| crystal | space group | functional | result |
|---|---|---|---|
| SrP4O11 | P1 | ML-r2SCAN | summed IR intensity ΣI_IR 11063 km/mol |
| Ti3In2Ga3CoNi3 | I4mm, #107 | ML-r2SCAN | spin polarization P at the Fermi energy 12 % |
| KCaAcBr6 | P-31c, #163 | ML-r²SCAN+rVV10 | volume 38.6 Å^3/atom |
| Fr2NaScF6(0001) surface | R-3m, #166 | ML-r2SCAN | occupied surface-state energy referenced to the valence band top 0.187 eV |